compound; theory; remark; dens. [g/cm³]
amorphous Si56Bi28B16 oxide; ML-r²SCAN+rVV10; a learned potential made the glass; 4.3
amorphous In0.66Ca0.34Ox; ML-r²SCAN+rVV10; a learned potential made the glass; 5.6